Datasheet — cubic Ga0.87NiCu0.13 (Pm-3m)
ML-estimated lattice parameter a ........ 1.360 Angstrom
Here, rhombohedral B4 Bi1 Fe3 O12 [R32] has an ML-estimated lattice constant a of 0.92 nm.